Mn3AlCo3Te8 in P-6, No. 174
functional: ML-r2SCAN
C12: 30 GPa

Ta2AlW in Fm-3m, No. 225
functional: ML-r2SCAN
C12: 191 GPa

VTa2DyB4 in Pmm2
functional: ML-r2SCAN
C12: 121 GPa

TiOSi in Pnma
functional: ML-r2SCAN
C12: 107 GPa

SiNi8 in I4/mmm, No. 139
functional: ML-r2SCAN
C12: 99 GPa

Li2MnSnO4 in P4122
functional: ML-r2SCAN
C12: 70 GPa

CeCrFe20Ru in Fd-3m, No. 227
functional: ML-r2SCAN
C12: 115 GPa

Mg4Rh2PdAg in R-3m, No. 166
functional: ML-r2SCAN
C12: 76 GPa

CuCoO(PO4) in P-1, No. 2
functional: ML-r²SCAN+U
C12: 82 GPa

ZnV4Te8 in F-43m
functional: ML-r²SCAN+rVV10
C12: 34 GPa

NaRbHSiB3O8 in P21/c
functional: ML-r2SCAN
C12: 26 GPa

CaSbCu6 in P4/mmm, No. 123
functional: ML-r2SCAN
C12: 56 GPa

Sr2Ag3ZnSn4 in P-4m2
functional: ML-r2SCAN
C12: 39 GPa

TeCo2P2 in I4/mmm
functional: ML-r2SCAN
C12: 83 GPa

Mn2GaIr3Se8 in R-3m, No. 166
functional: ML-r2SCAN
C12: 67 GPa

Ac10CeZrN10 in C2/m, No. 12
functional: ML-r2SCAN
C12: 53 GPa

GaPd3Ru8 in R3m
functional: ML-r2SCAN
C12: 189 GPa

C10H10Br2O4 in P21/c, No. 14
functional: ML-r²SCAN+rVV10
C12: 9 GPa

Sc2Rh4GeSi in Amm2, No. 38
functional: ML-r2SCAN
C12: 143 GPa

Ba2Po7O16 in R-3, No. 148
functional: ML-r2SCAN
C12: 33 GPa

LaYInNiPd5 in C2221, No. 20
functional: ML-r2SCAN
C12: 93 GPa

ZnHfPd2 in Fm-3m
functional: ML-r2SCAN
C12: 155 GPa

GeRh3O4 in Pm-3n, No. 223
functional: ML-r2SCAN
C12: 150 GPa

La3Y2Sn5Bi10 in R-3, No. 148
functional: ML-r²SCAN+rVV10
C12: 37 GPa

LiLaW2O8 in P-1
functional: ML-r²SCAN+U
C12: 51 GPa

C4H8CuF2Ta2O2 in P21/c, No. 14
functional: ML-r²SCAN+rVV10
C12: 20 GPa

Ca4V2O in I41/amd, No. 141
functional: ML-r2SCAN
C12: 26 GPa

La6Zn2CuPd6 in Pmm2, No. 25
functional: ML-r2SCAN
C12: 61 GPa

Sc2HfRu in P4/mmm, No. 123
functional: ML-r2SCAN
C12: 48 GPa

NbNi4Rh4 in I4/mmm, No. 139
functional: ML-r2SCAN
C12: 117 GPa

Sc2HfMo3 in R-3m, No. 166
functional: ML-r2SCAN
C12: 117 GPa

NaTc12Cl25 in P-1, No. 2
functional: ML-r²SCAN+rVV10
C12: 11 GPa